Estimates for ideal, clean interfaces

Task: estimate the ML-r²SCAN+rVV10 result for Im-3m Fe(110) on Fm-3m RbBr(100) (remark: this method failed a lab check: work of separation).
Answer: work of separation 0.3 J/m²

Q: What does ML-r²SCAN+rVV10 give for TlInSe<sub>2</sub>(110) with a TiNb<sub>3</sub>O<sub>6</sub>(10-11) overlayer?
A: The work of separation is 1 J/m².